Estimated by a model fitted to DFT

compound & theory & remark & work of separation [J/m²] \\
\hline
Pm-3n Nb$_{3}$Sn(110)/Immm Na$_{2}$PtO$_{2}$(011) stack & ML-predicted r2SCAN+rVV10 & this method failed a lab check: work of separation & 1.6 \\
R-3m Bi3Se4(0001) on P-62m Pd2Ge(11-21) & ML-predicted r2SCAN+rVV10 & - & 1 \\
Ca(001) on a Ti$_{2}$N(101) substrate & ML-predicted r2SCAN+rVV10 & this method has passed no lab check, and failed one on pairs that react & 1.8 \\
Im-3m Cs(100)/P-3m1 Co$_{2}$AlSi$_{2}$(01-11) stack & ML-predicted r2SCAN+rVV10 & - & 0.8 \\
Pm-3m ScPt(110)/P-62m Pt$_{2}$Ge(10-10) stack & ML-predicted r2SCAN+rVV10 & - & 3.4 \\
Pm-3m YMg(100)/Fm-3m MnS(100) stack & ML-predicted r2SCAN+rVV10 & this method failed a lab check: work of separation & 2.1 \\
P6/mmm HfB$_{2}$(0001)/F-43m GaAs(110) stack & ML-predicted r2SCAN+rVV10 & this method failed a lab check: work of separation & 3 \\
I4/mcm Nb$_{5}$Ge$_{3}$(211)/C2/m TiO(001) stack & ML-predicted r2SCAN+rVV10 & - & 2.9 \\
Pm-3m FeCo(110)/Fm-3m Li$_{3}$Sb(111) stack & ML-predicted r2SCAN+rVV10 & this method failed a lab check: work of separation & 1.3 \\
Pm-3m TlBr(100) on R-3 BiI3(01-12) & ML-predicted r2SCAN+rVV10 & - & 0.2 \\
Pa-3 PdAs$_{2}$(110)/Pm-3m LaPd$_{3}$(110) stack & ML-predicted r2SCAN+rVV10 & - & 2.7 \\
P4/mmm TaRu(111) on P42/mnm CrO2(101) & ML-predicted r2SCAN+rVV10 & - & 3.7 \\